Neural-network predictions for possibly hypothetical materials (not simulated directly)

Calculations on ordered CdTe0.25S0.75 (space group I-42m, #121) with ML-r2SCAN yield a formation energy of -0.7 eV per atom.